Estimates for ideal, clean interfaces

Task: estimate the ML-predicted r2SCAN+rVV10 result for orthorhombic Pd3Te2(021) on cubic Li2S(111) (remark: this method failed a lab check: work of separation).
Answer: work of separation 0.65 J/m²

Q: What does ML-predicted r2SCAN+rVV10 give for tetragonal Mo2N(100) on hexagonal Hf5Si3(10-11)?
A: The work of separation is 3.51 J/m².

Task: estimate the ML-predicted r2SCAN+rVV10 result for tetragonal Nb4O5(201) on hexagonal YB2(10-10).
Answer: work of separation 3.33 J/m²

Q: What does ML-predicted r2SCAN+rVV10 give for P41212 SiO2(101) on R-3m MgAl2Se4(0001)?
A: The work of separation is 1.03 J/m².